Within ML-r²SCAN+rVV10, amorphous InGeS (atomic ratio In:Ge:S = 20:37:43) (remark: a learned potential made the glass) is found to have a density (d) of 4.46 g/cm3.
amorphous P51La49 oxide was studied in ML-r²SCAN+rVV10 (remark: a learned potential made the glass), where its density (d) equals 4.64 g/cm3.
amorphous Si–B–O–N (22.5 at.% Si, 14.4 at.% B, 56.2 at.% O and 6.9 at.% N) was studied in ML-r²SCAN+rVV10 (remark: a learned potential made the glass), where its density (d) equals 2.12 g/cm3.
amorphous Ta₁₉.₄Sr₈.₈Al₅.₈O₆₆ was studied in ML-r²SCAN+rVV10 (remark: a learned potential made the glass), where its density (d) equals 6.46 g/cm3.
amorphous Y₁₉.₅Te₅.₉W₅.₂Si₄.₂O₆₅.₂ was studied in ML-r²SCAN+rVV10 (remark: a learned potential made the glass), where its density (d) equals 5.36 g/cm3.
amorphous Sn74In12Ga9Zn5 oxide was studied in ML-r²SCAN+rVV10 (remark: a learned potential made the glass), where its density (d) equals 6.51 g/cm3.
amorphous Y53Sr32Hf15 oxide was studied in ML-r²SCAN+rVV10 (remark: a learned potential made the glass), where its density (d) equals 5.49 g/cm3.
Within ML-r²SCAN+rVV10, amorphous Si–B–O–N (30.7 at.% Si, 9.7 at.% B, 26.8 at.% O and 32.8 at.% N) (remark: a learned potential made the glass) is found to have a density (d) of 2.57 g/cm3.